{"formula": "MoHgSeS₃", "sg": "P6̄m2", "xc": "ML-r2SCAN+rVV10", "elastic constant C44 [GPa]": 2}
{"formula": "Ga₂Zn₂Au₂In", "sg": "R3̄m", "xc": "ML-r²SCAN", "elastic constant C44 [GPa]": 15}
{"formula": "MnCrVSe4", "sg": "Cm", "xc": "ML-r²SCAN", "elastic constant C44 [GPa]": 38}
{"formula": "Sn₃AuRh₄Y₂", "sg": "P4̄m2", "xc": "ML-r²SCAN", "elastic constant C44 [GPa]": 23}
{"formula": "Fe₅Nb₄Hf", "sg": "P4/mmm", "xc": "ML-r²SCAN", "elastic constant C44 [GPa]": 58}
{"formula": "MnAg₃Pd₄", "sg": "I4/mmm", "xc": "ML-r²SCAN", "elastic constant C44 [GPa]": 77}
{"formula": "MoK₂O₃", "sg": "P3̄", "xc": "ML-r²SCAN", "elastic constant C44 [GPa]": 17}
{"formula": "neptunium hexaboride (NpB₆)", "sg": "Pm3̄m", "xc": "ML-r²SCAN", "elastic constant C44 [GPa]": 89}